Estimates for ideal, clean interfaces

ML-predicted r²SCAN+rVV10 run on MgTe2(100) (Pa-3)/Ba2HfS4(001) (I4/mmm) finished: work of separation per unit area = 0.56 J m-2
ML-predicted r²SCAN+rVV10 run on YSi2(10-11) (P6/mmm)/Li2CeP2(0001) (P-3m1) (remark: this method failed a lab check: work of separation) finished: work of separation per unit area = 0.73 J m-2
ML-predicted r²SCAN+rVV10 run on PdS(110) (P4_2/m)/HfSe3(001) (P2_1/m) finished: work of separation per unit area = 0.26 J m-2
ML-predicted r²SCAN+rVV10 run on CdS(11-20) (P6_3mc)/SiO2(001) (I-42d) finished: work of separation per unit area = 1.48 J m-2